Estimated by a model fitted to DFT

| crystal | theory | work per unit area to separate the interface into two free surfaces [J/m2] |
|---|---|---|
| P63/mcm Hf5Al3N(10-10) on P21/m Nb2Se3(10-1) | ML-r²SCAN+rVV10 | 1.45 |